compound  space group  case  method  remark  result
In0.75Ga0.25As0.75Sb0.25/Al0.625Ga0.375As0.8125Sb0.1875 heterojunction grown on In0.5Ga0.5As(001)  -  -  ML-HSE06 + spin-orbit coupling  this method failed a lab check  band offset CBM(Al0.625Ga0.375As0.8125Sb0.1875) − CBM(In0.75Ga0.25As0.75Sb0.25) 0.86 eV
PdTiGe  F-43m, no. 216  (110)-oriented surface, from the bulk band edges  ML-DFT-r2SCAN  -  ionization energy 4.52 eV
YAg on ZnO(0001)  -  -  ML-r2SCAN with HSE06 band edges  this method failed a lab check  Schottky barrier height for electrons -0.33 eV
CrSnBi3  R-3  Cr and Sn on each other's sites, charge: 0  ML-r2SCAN+rVV10  -  formation energy of a close antisite pair 1.54 eV
C12H30N2O14  Pm, no. 6  -  ML-DFT-r2SCAN  without LO-TO splitting  ω_max(Γ) 3449 cm⁻¹
P63/mmc Hf(0001) on Fm-3m CaO(100)  -  -  ML-r2SCAN+rVV10 with HSE06 band edges  this method failed a lab check  Schottky barrier height for electrons 0.88 eV
a-Se-Ge-Sb (21 at.% Ge and 4 at.% Sb, balance Se)  -  -  an ML model of a learned potential  -  density 4.07 g/cm^3
NiSi2(110)/1L ZrS2  -  -  ML-r2SCAN+rVV10  -  energy per unit area to separate the interface into unrelaxed slabs 0.39 J/m^2
In0.4375Ga0.5625As0.5625P0.4375/AlAs heterojunction grown on GaAs(110)  -  -  ML-HSE06 + spin-orbit coupling  this method failed a lab check  band offset VBM(In0.4375Ga0.5625As0.5625P0.4375) − VBM(AlAs) 0.49 eV
Ag7Mn10O5F36  Amm2, no. 38  -  ML-r2SCAN+U  -  modulus of rigidity 25.6 GPa
C7H11Br4N2Sb  C2/c, no. 15  -  ML-r2SCAN+rVV10  -  mh 3.7 m0
Ti2Os4PSb  P212121  (101) surface  ML-DFT-r2SCAN  -  surface formation energy 1.95 J/m^2
calcium diboride  P6/mmm, no. 191  boron–calcium anti-site defect pair, charge: 0  ML-DFT-r2SCAN  -  formation energy of a close antisite pair 7.34 eV
VAg2SrS4  I-42m, no. 121  -  ML-DFT-r2SCAN  -  modulus of rigidity 14.7 GPa
AlGaAs2(001) covered by ScSi  -  -  ML-DFT-r2SCAN  -  interfacial energy γ -0.17 J/m^2
SnGa2ZnH4  P1, no. 1  -  ML-HSE06 with spin-orbit coupling where it matters, averaged at 300 K, over all directions  -  direction-averaged hole mass from HSE06 0.38 m0
NbAgRb2S4  Fddd, no. 70  substitutional Fe on the Nb site (Fe_Nb), in the growth environment that most promotes this defect  ML-r2SCAN+rVV10 with HSE06 band edges  further charges may be stable  midgap formation energy 1.07 eV
amorphous Mg46S29La25 oxynitride with 20% N  -  -  an ML model of a learned potential  -  density 4.29 g/cm^3
kesterite-type ZnAg2GeSe4  -  -  ML-r2SCAN+rVV10  -  direction-averaged phonon thermal conductivity of the isotopically pure crystal at 300 K from the Boltzmann transport equation with r2SCAN 0.51 W m-1 K-1
Mg4Hf3LaBa3  P4/mmm, no. 123  (103)-oriented surface  ML-DFT-r2SCAN  -  surface formation energy 0.65 J/m^2
trigonal CaMg2Sb2(0001) covered by cubic Li2O(111)  -  -  ML-r2SCAN+rVV10  this method failed a lab check  separation work 0.70 J/m^2
a-Se-S-P (26 at.% S and 12 at.% P, balance Se)  -  -  ML-r2SCAN+rVV10  a learned potential made the glass  density 3.42 g/cm^3
Sc3Bi5S12  Ia-3d  -  ML-DFT-r2SCAN  -  bulk elastic modulus 54 GPa
Zn2SrAs2  Pnma, no. 62  As self-interstitial (As_i), in the growth environment that most promotes this defect  ML-r2SCAN with HSE06 band edges  further charges may be stable  midgap formation energy 2.15 eV